Machine-learning estimates, not calculations

Fd-3m YNi2(111) on P63/mmc BN(0001) by ML-r2SCAN+rVV10 (remark: this method failed a lab check: work of separation) -> work of separation 1.1 J/m²
P63/mmc Pr(0001) on I4/mcm Fe2B(211) by ML-r2SCAN+rVV10 -> work of separation 3.1 J/m²
cubic CsAu(110)/orthorhombic antiperovskite Sr3SiO(100) by ML-r2SCAN+rVV10 -> work of separation 0.7 J/m²
hexagonal Mg(10-11)/rhombohedral BaTiF6(01-12) by ML-r2SCAN+rVV10 (remark: this method failed a lab check: work of separation) -> work of separation 0.8 J/m²
orthorhombic Pd2B(010)/tetragonal Cs2HgO2(001) by ML-r2SCAN+rVV10 (remark: this method failed a lab check: work of separation) -> work of separation 0.5 J/m²
bcc Na(111)/fcc Cu(111) by ML-r2SCAN+rVV10 -> work of separation 1.3 J/m²
film of CoAl(110) on MgB-terminated aluminium diboride-type MgB2(10−14) by ML-r2SCAN+rVV10 (remark: this method has passed no lab check, and failed one on pairs that react) -> work of separation 2.6 J/m²
hexagonal Y5Ge3(10-10)/Td-WTe2(001) by ML-r2SCAN+rVV10 -> work of separation 1.5 J/m²
rhombohedral CuAlO2(01-12)/cubic GaN(100) by ML-r2SCAN+rVV10 -> work of separation 1.9 J/m²
rhombohedral Bi2Se3(0001)/orthorhombic NdGaO3(110) by ML-r2SCAN+rVV10 -> work of separation 0.4 J/m²
monoclinic Cu2SiS3(010)/cubic FeSi(110) by ML-r2SCAN+rVV10 -> work of separation 1.5 J/m²
film of Mg(0001) on C40-type VSi2(0001) by ML-r2SCAN+rVV10 (remark: this method has passed no lab check, and failed one on pairs that react) -> work of separation 1.9 J/m²
orthorhombic Ti6Ge5(110)/marcasite-type NiSb2(010) by ML-r2SCAN+rVV10 -> work of separation 2.1 J/m²
α-Ti3AlC2(0001)/fluorite-type PtIn2(111) by ML-r2SCAN+rVV10 -> work of separation 2.9 J/m²
tetragonal V8N(100)/cubic La(110) by ML-r2SCAN+rVV10 -> work of separation 2.9 J/m²
Pm-3m ZrRu(110) on I4/m Ti5Se4(100) by ML-r2SCAN+rVV10 -> work of separation 1.8 J/m²
tetragonal Hf3Te2(001)/fluorite-type NiSi2(110) by ML-r2SCAN+rVV10 -> work of separation 0.5 J/m²
hexagonal Nb3Se4(10-10)/Chevrel-phase Mo3Te4(01-12) by ML-r2SCAN+rVV10 -> work of separation 1.1 J/m²
Im-3m W(100) on P4/mbm V3B2(100) by ML-r2SCAN+rVV10 -> work of separation 6.8 J/m²
tetragonal Zr3Ge(100)/tetragonal Mo2B(101) by ML-r2SCAN+rVV10 -> work of separation 4.4 J/m²
cubic Ca(110)/orthorhombic ScGe2(021) by ML-r2SCAN+rVV10 -> work of separation 2.1 J/m²
α-Ga(111)/cubic LuMg(110) by ML-r2SCAN+rVV10 -> work of separation 2.5 J/m²
cubic Ba3SnO(111)/cubic CdF2(111) by ML-r2SCAN+rVV10 (remark: this method failed a lab check: work of separation) -> work of separation 2.2 J/m²
rhombohedral PtTe(0001)/orthorhombic Pd3Te2(021) by ML-r2SCAN+rVV10 -> work of separation 1.1 J/m²